These calculated values have been blurred a little, so none is exact

Within approximate HSE06, a carbon-for-oxygen substitution complexed with interstitial fluorine in monoclinic HfO2 (P21/c, monoclinic) (remark: C_O–F_i(+5) can rearrange into a lower defect; C_O–F_i(+5) may not be converged; C_O–F_i can rearrange into a lower defect; the host may rearrange around C_O(+6); C_O(+6) may not be converged; F_i can rearrange into a lower defect) is found to have a complex binding energy ((C(O)-F(i))^{•••••} formed from C(O)^{••••••} + F(i)′, isolated defects minus complex) of 2.15 eV.
Within approximate HSE06, Hf on Al's site next to La on Al's site in α-Al2O3 (R-3c) (remark: some electrons of Hf_Al–La_Al(-2) may be the host's own; the host may rearrange around Hf_Al–La_Al(-2)) is found to have an ε(−2/−1) − Ev of 8.1 eV.